Surrogate-model predictions

| compound | functional | remark | W_sep [J m⁻²] |
|---|---|---|---|
| P4₂/mnm RuO₂(110) on a Fm3̄m LiH(100) substrate | estimated r2SCAN+rVV10 | this method failed a lab check: work of separation | 1.88 |
| Cmcm ScGe(010) on a Fd3̄m TiW(111) [bcc (111)] substrate | estimated r2SCAN+rVV10 | - | 3.21 |
| P6₃/mmc Zr₂N₂S(0001) on a P3̄m1 HfS₂(0001) substrate | estimated r2SCAN+rVV10 | - | 0.65 |
| I41/amd TiO2(101) on P63/mmc LiNbO2(0001) | estimated r2SCAN+rVV10 | - | 1.14 |
| Fm3̄m CaO(100) on a P2/c MgWO₄(110) substrate | estimated r2SCAN+rVV10 | - | 0.78 |
| Fm-3m Co2MnGe(111) on I4/mmm In(001) | estimated r2SCAN+rVV10 | - | 2.95 |
| R3̄c Al₂O₃(0001) on a R3̄m Bi₂Te₂S(0001) substrate | estimated r2SCAN+rVV10 | - | 0.37 |
| Im3̄m W(110) on a P4/nmm TaMoN(001) substrate | estimated r2SCAN+rVV10 | - | 2.82 |
| P6/mmm ThIr5(10-10) on P-6m2 ZrTe(10-11) | estimated r2SCAN+rVV10 | - | 3.86 |
| Im3̄m Li(100) on a R3̄m PtCoO₂(0001) substrate | estimated r2SCAN+rVV10 | - | 4.79 |
| Pb(001) deposited on ThO₂(110) | estimated r2SCAN+rVV10 | this method failed a lab check: a work of adhesion's change between two substrates | 0.56 |
| Fm3̄m TiN(100) on a R3̄m CaCN₂(112̄0) substrate | estimated r2SCAN+rVV10 | this method failed a lab check: work of separation | 1.07 |
| R-3m LiPb(10-11) on Fm-3m CaF2(110) | estimated r2SCAN+rVV10 | this method failed a lab check: work of separation | 0.87 |
| P6/mmm AlB₂(0001) on an I4₁/amd TiO₂(101) substrate | estimated r2SCAN+rVV10 | this method failed a lab check: work of separation | 1.06 |
| P3̄m1 Ti₂O(011̄1) on a F4̄3m LiAlGe(110) substrate | estimated r2SCAN+rVV10 | this method failed a lab check: work of separation | 1.84 |
| Fm3̄m CrN(100) on a P6₃/mmc LaSeF(101̄0) substrate | estimated r2SCAN+rVV10 | - | 1.01 |
| P6₃/mmc Ta₄AlC₃(0001) on an I4₁md TaAs(103) substrate | estimated r2SCAN+rVV10 | - | 3.54 |
| P4₂/mnm IrO₂(110) on a Fm3̄m K₂O(110) substrate | estimated r2SCAN+rVV10 | this method failed a lab check: work of separation | 2.08 |
| Fm-3m Fe3Al(111) on P63/mmc MnTe(0001) | estimated r2SCAN+rVV10 | this method failed a lab check: work of separation | 1.63 |
| C2/c BiO₂(100) on a Pmc2₁ InGaN₂(010) [wurtzite (10-10)] substrate | estimated r2SCAN+rVV10 | - | 1.28 |
| Fm3̄m Al(100) on a Pmc2₁ AlInN₂(100) [wurtzite (11-20)] substrate | estimated r2SCAN+rVV10 | this method failed a lab check: work of separation | 2.46 |
| I4₁md TaP(001) on a P6₃mc ZnO(112̄0) substrate | estimated r2SCAN+rVV10 | this method failed a lab check: work of separation | 3 |
| Pm3̄n Mo₃Si(100) on a R3̄m BaGeF₆(011̄2) substrate | estimated r2SCAN+rVV10 | this method failed a lab check: work of separation | 0.92 |
| Imm2 Cu₂SnTe₃(010) on a F4̄3m ScNiBi(110) substrate | estimated r2SCAN+rVV10 | this method failed a lab check: work of separation | 1.8 |
| Pnma PdSi(101) on a P3̄1c Ti₆O(0001) substrate | estimated r2SCAN+rVV10 | - | 3.98 |
| Ia3̄ Lu₂O₃(100) on an I4/mmm Ca₄Bi₂O(001) substrate | estimated r2SCAN+rVV10 | - | 1.42 |
| Pb(001) deposited on AlF₃(112̄0) | estimated r2SCAN+rVV10 | this method failed a lab check: a work of adhesion's change between two substrates | 0.27 |
| Cmcm HfGe₂(010) on a Pm3̄n Nb₃Au(100) substrate | estimated r2SCAN+rVV10 | - | 3.95 |
| Pt3Sn(111) on N-ended Ta2N(11−21) (ε-Fe2N structure) | estimated r2SCAN+rVV10 | this method has passed no lab check, and failed one on pairs that react | 2.26 |
| Pm3̄m SrHg(110) on a R3̄m HgIn(101̄4) substrate | estimated r2SCAN+rVV10 | - | 1.42 |
| P6₃/mmc Ru(0001) on a P2₁3 PtAl(111) substrate | estimated r2SCAN+rVV10 | - | 3.84 |
| P4/mmm MnPt(110) on a R3̄m Sr₂NBr(101̄4) substrate | estimated r2SCAN+rVV10 | this method failed a lab check: work of separation | 1.52 |